Estimates, from a fitted model

Property summary for Y₀.₂La₀.₈H₃: ML-estimated forbidden gap, 2.11 electronvolts.